# Properties predicted by machine learning for real and hypothetical materials (not first-principles results)

With ML-r2SCAN, we obtain for BaRaB5ClO9 in Pnn2, no. 34 an ion-clamped dielectric constant of 2.76.

With ML-HSE06 on a learned potential's paths, we obtain for silver vacancy hopping in Ag3PSe4 in P-43n, no. 218 (ion charge: 1, path: the easiest) a migration barrier Em of 0.20 eV.

Calculations on amorphous Ge39Sb7Se54 with ML-r2SCAN+D3 (remark: a learned potential made the glass) yield a predicted band gap Eg excluding band-tail states of 1.51 eV.

Calculations on the Sr8Pd23PbO32(100) surface in I-4m2, no. 119 with ML-r2SCAN yield a surface formation energy of 1.68 J/m^2.

Calculations on Tm2TeSe2 in R3m, no. 160 with ML-r2SCAN+rVV10 (remark: without LO-TO splitting) yield a highest Γ-point phonon frequency of 187 cm^-1.

With ML-r2SCAN+rVV10 with HSE06 band edges, we obtain for I41/amd TbPO4(110) on Pnma CsPbBr3(010), fit 2 (remark: 4f levels left out) a VBO (film relative to the substrate) of -3.02 eV.

Calculations on the Pd–Nb exchange defect in BaPdNb2O7 in Pnma, no. 62 (charge: 0) with ML-r2SCAN yield a formation energy of a close antisite pair of 1.90 eV.

Calculations on carbon substituting for oxygen in zircon-type HfSiO4 with ML-HSE06 (remark: further charges may be stable) yield a charge-state transition level (+/0) referenced to the VBM of 2.45 eV.

Calculations on Pt2Ni4Ga in I4/mmm, no. 139 with ML-r2SCAN yield a ρ(300 K) of 8.7 μΩ·cm.

With ML-r2SCAN, we obtain for the (101) surface of Mg2Zn3TeS4 in P1 (from the bulk band edges) an IP of 6.08 eV.

With ML-r2SCAN on a learned potential's paths, we obtain for silicon interstitial migration in Nb3Mn3BeSiP in P-6, no. 174 (path: the easiest) a migration barrier Em of 1.30 eV.

With ML-r2SCAN+rVV10, we obtain for the AuAlTe2(010) surface in Ibam, no. 72 (from the bulk band edges) an IP of 5.13 eV.

Calculations on the PbBi6O12(110) surface in P4/nnc, no. 126 (from the bulk band edges) with ML-r2SCAN yield an IP of 5.10 eV.

With ML-r2SCAN, we obtain for a film of VPd3 on AlGaN2(10-10) an interface energy per unit area of 1.50 J/m^2.

Calculations on 1L-MoSe2 with an amorphous Mg0.8Hf0.2O0.87N0.22 overlayer with ML-r2SCAN with hybrid band edges (remark: a learned potential made the glass; this method failed a lab check) yield a conduction band offset (CBO, the insulator relative to the semiconductor) of 2.36 eV.

Calculations on Hf50Si15B35 glass (at.%, mass density 2.629 g cm⁻³) with ML-r2SCAN+rVV10 (remark: a learned potential made the glass) yield an E of 208 GPa.

With ML-HSE06, we obtain for potassium substituting for barium in BaSi7N10 in Pc, no. 7 (remark: further charges may be stable) an acceptor ionization energy (0/-) of 0.71 eV.

Calculations on In3Hf on an amorphous ZrO2 substrate, with 4.5 O/nm² at the interface with ML-r2SCAN (remark: a learned potential made the glass) yield an unrelaxed W_sep of 3.11 J/m^2.

Calculations on two-layer Sb2BiTe2 with ML-r2SCAN+rVV10 (remark: this method failed a lab check) yield a work of adhesion of 0.357 J/m^2.

Calculations on LiLu2Zr2Pa3O15 in P1, no. 1 (carriers: electrons) with ML-HSE06 with spin-orbit coupling where it matters, over all directions yield an electron band mass of 15.5 m0.

With ML-r2SCAN, we obtain for I-doped Ta at 800 K an intergranular segregation free energy of -1.21 eV.

Calculations on aluminum interstitial migration in TaAl2 in P6222, no. 180 (path: the easiest) with ML-HSE06 on a learned potential's paths yield a migration barrier Em of 0.40 eV.

With ML-r2SCAN+rVV10, we obtain for a neutral vacancy on the selenium sublattice in GeSeS in Pc, no. 7 (Se-rich) a formation energy E_f of 1.41 eV.

Calculations on largely disordered La3Ir on an amorphous HfSiO4 substrate with ML-r2SCAN (remark: a learned potential made the glass; this method failed a lab check) yield an effective gate work function φm,eff of 3.63 eV.

With ML-r2SCAN+rVV10, we obtain for amorphous Zn95W5 at 2.196 g/cm³ (remark: a learned potential made the glass) an energy of formation ΔEf of 0.21 eV/atom.

With ML-r2SCAN+rVV10, we obtain for amorphous Sb33P15S32Ge20 (remark: a learned potential made the glass) a density (d) of 4.38 g/cm³.

With ML-r2SCAN+rVV10, we obtain for BaS(100) covered by YF3(010) (remark: this method failed a lab check) an interfacial work of separation of 0.45 J/m^2.

Calculations on Na2LiIrCl6 in R3, no. 146 with ML-r2SCAN yield a ΔHf of -1.53 eV/atom.

Calculations on amorphous Si53Na27K16Li4 oxide with ML-r2SCAN+rVV10 (remark: a learned potential made the glass) yield an E of 43.6 GPa.

Calculations on 1L-WSe2 with an amorphous Zr0.8Nb0.2O2.1 overlayer with ML-r2SCAN with hybrid band edges (remark: a learned potential made the glass; this method failed a lab check) yield a conduction band offset (CBO, the insulator relative to the semiconductor) of 0.50 eV.

With ML-r2SCAN, we obtain for the (120) surface of ZrMo2O8 in Pmn21 an IP of 8.44 eV.

Calculations on Ba2AlTaO6 in Fm-3m, no. 225 with ML-HSE06 yield an ion-clamped dielectric constant of 4.12.